Estimated by a model fitted to DFT

When a complex of F in place of one O atom and substitutional Re on the Sc sublattice in bixbyite Sc2O3 is calculated with surrogate HSE06, the energy lowering upon pairing, F_O(+1) + Re_Sc(+2) → F_O–Re_Sc(+3) is -0.57 eV.